Estimates from a network trained on simulations for known or invented materials (not simulated directly).

Calculations on BaPtP₂ in P2/m with ML-r²SCAN yield a bare plasma frequency ωpl of 1.79 eV.
Calculations on the GaAs₁₋ₓPₓ (x = 0.0625)/GaAs heterojunction, strained to AlAs₀.₈₇₅Sb₀.₁₂₅ (110) with ML-HSE06 with spin–orbit coupling (remark: this method failed a lab check) yield a VBO (first layer − the second layer) of -0.01 eV.
With ML-r2SCAN+rVV10, we obtain for the (100) surface of KGeVO4 in Pnnm a surface energy γ of 0.73 J m-2.
Calculations on a-ZrO₂ with a largely disordered RuSc metal gate with ML-r²SCAN (remark: a learned potential made the glass; this method failed a lab check) yield an effective work function of 3.57 eV.